crystal; space group; case; method; remark; result
melt-quenched amorphous Mg–Al–O (27.3 at.% Mg, 18.2 at.% Al and 54.5 at.% O); -; -; ML-r2SCAN+rVV10; a learned potential made the glass; modulus of elasticity 130 GPa
V2Zn3MoC6; No. 223; -; ML-r2SCAN meta-GGA; -; compression modulus 219 GPa
Y4ON; P2/m; (20-1) surface; ML-r2SCAN meta-GGA; -; WF 3.50 eV
Rh2TiZn; I4/mmm; (001) surface; ML-r2SCAN meta-GGA; -; WF 4.06 eV
Ga0.3125In0.6875As/Ga0.875Al0.125As heterostructure, strained to InP (001); -; -; ML-HSE06+SOC; this method failed a lab check; valence band lineup (In0.6875Ga0.3125As measured from Al0.125Ga0.875As) -0.04 eV
Ti3Rh on amorphous SiO2; -; -; ML-r2SCAN meta-GGA; "a learned potential made the glass; this method failed a lab check"; effective gate work function φm,eff 3.78 eV
Lu2Cr7P9; No. 12; -; ML-HSE06 hybrid DFT; -; predicted bandgap energy 0.00 eV
Hg2SnSiP4; I-4; -; ML-r2SCAN meta-GGA; -; heat of formation -0.06 eV per atom
amorphous SiO2/HfO2 stack with a layer of tungsten oxide at a cation areal density of 10.9×10¹⁴ cm⁻²; -; -; ML-r2SCAN meta-GGA; "a learned potential made the glass; this method failed a lab check; the HfO2 is largely crystalline"; Vt shift -0.222 V
Ba5Ra10Ta12O45; No. 164; -; ML-r2SCANh; -; electronic contribution to the dielectric constant 4.13
AgAuS3; No. 14; -; ML-r2SCAN and r2SCAN+rVV10; -; low-frequency dielectric constant 10.1
Hf3Si2 on 6H-SiC(000-1); -; -; ML-r2SCAN meta-GGA; -; interface energy per unit area 1.84 J/m^2
tetragonal MgF2(101) on trigonal SrSb2O6(11-20); -; -; ML-r2SCAN+rVV10 with HSE06 band edges; -; valence band lineup (MgF2 measured from SrSb2O6) -1.43 eV
Cd0.8125Zn0.1875Se/In0.25Ga0.75As0.25P0.25Sb0.5 heterostructure, strained to Zn0.375Cd0.625Se (001); -; -; ML-HSE06+SOC; this method failed a lab check; valence band lineup (Zn0.1875Cd0.8125Se measured from In0.25Ga0.75As0.25P0.25Sb0.5) -1.14 eV
LuSi; No. 26; (010)-oriented surface; ML-r2SCAN+rVV10; -; WF 2.90 eV
MnSi on GaAs(001); -; -; ML-r2SCAN meta-GGA; -; interface energy per unit area 2.25 J/m^2